amorphous B51Si36Ra13 oxide was studied in ML-r2SCAN+rVV10 (remark: a learned potential made the glass), where its per-atom formation energy equals -2.79 eV/atom. Within ML-r2SCAN+rVV10, amorphous B64H16Si9W11 at 2.298 g/cm³ (remark: a learned potential made the glass) is found to have a per-atom formation energy of 0.15 eV/atom.